Estimates, from a fitted model

Columns: ML-estimated E_g [electron volts]; ML-estimated compression modulus [GPa]; ML-estimated enthalpy of formation [eV per atom]; ML-estimated volume per atom [Å³]
tetragonal Zn1.3Cd1.7P2 (P42/nmc, no. 137), 0.9 68 -0.28 20.7
FeTeRhO6, 1.7 199 -1.27 10.78
HfSSe, 1.5 37.4 -1.63 23.6
C8Na22N2OBi2I8, 2.2 20.4 -0.63 24.9
Li2GeW0.3Te0.7O6, 4.1 97 -1.94 10.44
CsZnGaTe3, 1.8 18.3 -0.77 35.8
ZnSb2SO7, 4.1 38.7 -1.59 14.37
Ge(SO3)2, 5.8 20.5 -1.43 14.21